Provenance: each value below was estimated by a machine-learned model emulating the named method, and none was calculated or measured. Some random noise has been added.

Next is substitutional Ge on the Si site at the interface of Si(111) with an overlayer of NiGe (MnP type) (remark: an idealized interface), where ML-r2SCAN puts the best-site segregation energy (interface minus semiconductor interior) at 0.0 eV.
The ML-r2SCAN prediction for the segregation energy (dopant energy at the best interface site minus that inside the semiconductor) of Pd at an interstitial site placed at the amorphous Nb0.9Ti0.1O2.45-on-SiGe(001) interface (remark: an idealized interface; a learned potential made the glass) is -0.38 eV.
This section concerns interstitial Ag in the interfacial region of amorphous Al2Mg2O5/Si(001) (remark: an idealized interface; a learned potential made the glass), whose energy of segregation (dopant at the optimal interface site minus dopant in the semiconductor) in ML-r2SCAN is -1.8 eV.
ML-r2SCAN segregation energy (negative when the best interface site is more stable than a site inside the semiconductor) for the Gd (hcp)/Si(001) heterointerface hosting the Fe_i defect (remark: an idealized interface): -2.1 eV.
For an interstitial Zn atom at the Si(001) face beneath a layer of Hf3Si2 (remark: an idealized interface), the segregation energy per atom (most stable interface position minus a position inside the semiconductor) at the ML-r2SCAN level of theory is about -1.20 eV.
The entry for the VGe2 (CrSi2 type)/Si(111) heterointerface hosting C on the Si sublattice (remark: an idealized interface) records the ML-r2SCAN segregation energy (best interface site versus semiconductor bulk, negative values favour pile-up) as -1.3 eV.
